According to ML-r2SCAN, the (120) surface of CsMoTcO7 (Pmn21) has an ionization energy of 7.32 eV. According to ML-r2SCAN+rVV10, a (100) slab of TlTe (thallium monotelluride) (I4/mcm) has an ionization energy of 5.02 eV. At the ML-r2SCAN+rVV10 level, the (10-10) surface of LiBr (P63mc) shows an ionization energy of 7.41 eV. According to ML-r2SCAN+rVV10, a (10-14) slab of CsPO₃ (caesium metaphosphate) (R-3c) has an ionization energy of 6.13 eV. According to ML-r2SCAN, the (010) surface of KSbO2 (C2/c) has an ionization energy of 4.03 eV. According to ML-r2SCAN, the (310) surface of Sr10Sb2Se7 (C2/m) has an ionization energy of 3.49 eV. At the ML-r2SCAN+rVV10 level, a KBaTaO₄(210) slab (Pnma) shows an ionization energy of 5.86 eV. According to ML-r2SCAN+D4, a Rb₂GdYS₄(10-14) slab (R-3m) has an ionization energy of 4.73 eV.